Machine-learning estimates, not calculations

We ran ML-r2SCAN+rVV10 on Ga(010) on a S-terminated Ti2SC(0001) substrate (remark: this method has passed no lab check, and failed one on pairs that react) and found that its reversible work per unit area to separate the interface into two free surfaces is 1.4 J/m2.
When the Nb5Si3(110) [I4/mcm]/MnS(100) [Fm-3m] interface is calculated with ML-r2SCAN+rVV10 (remark: this method failed a lab check: work of separation), the work per unit area to separate the interface into two free surfaces is 2.1 J/m2.
We ran ML-r2SCAN+rVV10 on Fm-3m LiCl(100) on I222 Ag2BaSnS4(001) and found that its work per unit area to separate the interface into two free surfaces is 0.3 J/m2.
We ran ML-r2SCAN+rVV10 on the YGa2(0001) [P6/mmm]/Ti8C5(0001) [R-3m] interface and found that its work per unit area to separate the interface into two free surfaces is 3.9 J/m2.
We ran ML-r2SCAN+rVV10 on the LaPd3(111) [Pm-3m]/FeNi(101) [P4/mmm] interface and found that its work per unit area to separate the interface into two free surfaces is 2.9 J/m2.
When the Ru(10-11) [P63/mmc]/GeO2(10-10) [P3121] interface is calculated with ML-r2SCAN+rVV10 (remark: this method failed a lab check: work of separation), the work per unit area to separate the interface into two free surfaces is 3 J/m2.
We ran ML-r2SCAN+rVV10 on the V(111) [Im-3m]/Zr5Al3C(0001) [P63/mcm] interface and found that its work per unit area to separate the interface into two free surfaces is 4.4 J/m2.
When the Ag3Sn(100) [Pmmn]/FeNi(100) [P4/mmm] interface is calculated with ML-r2SCAN+rVV10, the work per unit area to separate the interface into two free surfaces is 2.9 J/m2.
We ran ML-r2SCAN+rVV10 on the Pt3Ge2(100) [Pnma]/LiI(110) [Fm-3m] interface (remark: this method failed a lab check: work of separation) and found that its work per unit area to separate the interface into two free surfaces is 0.9 J/m2.
We ran ML-r2SCAN+rVV10 on the Sm2O2Te(101) [I4/mmm]/La2O3(0001) [P-3m1] interface and found that its work per unit area to separate the interface into two free surfaces is 1 J/m2.
We ran ML-r2SCAN+rVV10 on the MoSi2(101) [I4/mmm]/BaZnO2(10-10) [P3121] interface (remark: this method failed a lab check: work of separation) and found that its work per unit area to separate the interface into two free surfaces is 2.3 J/m2.
When Fd-3m Ge(110) on Fm-3m NaH(100) is calculated with ML-r2SCAN+rVV10, the work per unit area to separate the interface into two free surfaces is 0.5 J/m2.
We ran ML-r2SCAN+rVV10 on the MoP(0001) [P-6m2]/NdMg2(100) [Fd-3m] interface and found that its work per unit area to separate the interface into two free surfaces is 3.2 J/m2.
When the Ta5N6(0001) [P63/mcm]/La(0001) [P63/mmc] interface is calculated with ML-r2SCAN+rVV10, the work per unit area to separate the interface into two free surfaces is 2.5 J/m2.
We ran ML-r2SCAN+rVV10 on F-43m ZnSe(110) on Cmcm InI(111) and found that its work per unit area to separate the interface into two free surfaces is 0.5 J/m2.
When the LuS(100) [Fm-3m]/Bi3Se4(0001) [R-3m] interface is calculated with ML-r2SCAN+rVV10, the work per unit area to separate the interface into two free surfaces is 1.1 J/m2.
When the TaN(100) [Fm-3m]/Sn(101) [I41/amd] interface is calculated with ML-r2SCAN+rVV10, the work per unit area to separate the interface into two free surfaces is 1.4 J/m2.
When the ZrN(100) [Fm-3m]/ScAl3(100) [Pm-3m] interface is calculated with ML-r2SCAN+rVV10, the work per unit area to separate the interface into two free surfaces is 1.8 J/m2.
When the Zr2Se(010) [Pnnm]/BaF2(111) [Fm-3m] interface is calculated with ML-r2SCAN+rVV10 (remark: this method failed a lab check: work of separation), the work per unit area to separate the interface into two free surfaces is 0.9 J/m2.
We ran ML-r2SCAN+rVV10 on the SrPd2(100) [Fd-3m]/Sb2Te(0001) [P-3m1] interface and found that its work per unit area to separate the interface into two free surfaces is 1.5 J/m2.
We ran ML-r2SCAN+rVV10 on the Co2FeSi(110) [Fm-3m]/CuGaSe2(110) [I-42d] interface (remark: this method failed a lab check: work of separation) and found that its work per unit area to separate the interface into two free surfaces is 2 J/m2.
We ran ML-r2SCAN+rVV10 on Pm-3m ScPd3(111) on R-3m Bi(01-12) and found that its work per unit area to separate the interface into two free surfaces is 2 J/m2.
We ran ML-r2SCAN+rVV10 on Cmce Ga(001) on P-6m2 MoP(0001) and found that its work per unit area to separate the interface into two free surfaces is 4 J/m2.
We ran ML-r2SCAN+rVV10 on the Tl(0001) [P63/mmc]/YSi(111) [Cmcm] interface and found that its work per unit area to separate the interface into two free surfaces is 1.2 J/m2.
We ran ML-r2SCAN+rVV10 on the Sm2O2S(01-11) [P-3m1]/InGaSb2(100) [P-4m2] [zincblende (110)] interface and found that its work per unit area to separate the interface into two free surfaces is 0.4 J/m2.
When Ca(111) on a Li2SiO3(100) substrate is calculated with ML-r2SCAN+rVV10 (remark: this method failed a lab check: a work of adhesion's change between two substrates), the reversible work per unit area to separate the interface into two free surfaces is 0.6 J/m2.
We ran ML-r2SCAN+rVV10 on the LaMg(110) [Pm-3m]/InGaN2(010) [Pmc21] [wurtzite (10-10)] interface (remark: this method failed a lab check: work of separation) and found that its work per unit area to separate the interface into two free surfaces is 3.1 J/m2.
We ran ML-r2SCAN+rVV10 on the HfW2(111) [Fd-3m]/LuS(100) [Fm-3m] interface and found that its work per unit area to separate the interface into two free surfaces is 2.5 J/m2.
We ran ML-r2SCAN+rVV10 on the Mg(0001) [P63/mmc]/Ir(111) [Fm-3m] interface and found that its work per unit area to separate the interface into two free surfaces is 3.6 J/m2.
When the Ta4N5(001) [I4/m]/Mo2N(001) [I41/amd] interface is calculated with ML-r2SCAN+rVV10, the work per unit area to separate the interface into two free surfaces is 2.7 J/m2.
When P63/mmc Mg(0001) on Pnma LaAsTe(001) is calculated with ML-r2SCAN+rVV10 (remark: this method failed a lab check: work of separation), the work per unit area to separate the interface into two free surfaces is 0.9 J/m2.
We ran ML-r2SCAN+rVV10 on R-3c Ga2O3(01-12) on Pna21 CdP2(010) and found that its work per unit area to separate the interface into two free surfaces is 0.8 J/m2.